Output of a DFT surrogate for real and hypothetical materials

Formula  Symmetry  Method  Result
V$_{4}$RuCo  P4/mmm, tetragonal  ML-r2SCAN  average interband dielectric loss factor ε″ over the 800–2500 nm band 49
TlSnHg2SbF12  P-1  ML-r2SCAN+rVV10  12 component of the elastic stiffness tensor in Voigt notation 21 GPa